Calculated results with some random noise added

| Crystal | Case | Theory | Remark | Result |
|---|---|---|---|---|
| α-Al2O3 | nearest-neighbor pair of a V_Al vacancy and substitutional magnesium on the aluminum sublattice | approximate HSE06 | Mg_Al–v_Al(0) can rearrange into a lower defect; Mg_Al–v_Al can rearrange into a lower defect; the host may rearrange around v_Al(+1); v_Al can rearrange into a lower defect | stabilization energy of the pair in Mg_Al(-1) + v_Al(+1) → Mg_Al–v_Al(0) 0.63 eV |
| wurtzite AlN | Sc_Al-V_N complex | approximate HSE06 | - | binding energy (attraction positive) for Sc_Al(0) + v_N(+3) → Sc_Al–v_N(+3) 0.05 eV |